Task: estimate the ML-r²SCAN result for Zr12Co7Si3Ge8 in P4/mbm.
Answer: plasma frequency 1.6 eV

Task: estimate the ML-r²SCAN result for Pd5Au2Al2 in P4/mmm.
Answer: plasma frequency 5.3 eV

Task: estimate the ML-r²SCAN result for Li2Sr3 in P4_2/mnm.
Answer: plasma frequency 2.7 eV

Q: What does ML-r²SCAN give for Al2Ti3N4 in P-3m1?
A: The plasma frequency is 3.4 eV.

Task: estimate the ML-r²SCAN result for Ta6RhPd in Pm-3.
Answer: plasma frequency 3.3 eV

Task: estimate the ML-r2SCAN+U result for RhNpO4 in R-3m.
Answer: plasma frequency 1.1 eV

Q: What does ML-r²SCAN give for Zr3NiRh2Al3 in P-62m?
A: The plasma frequency is 3.4 eV.

Task: estimate the ML-r²SCAN result for Zr7Nb4ZnSnMo in P-6m2.
Answer: plasma frequency 3.1 eV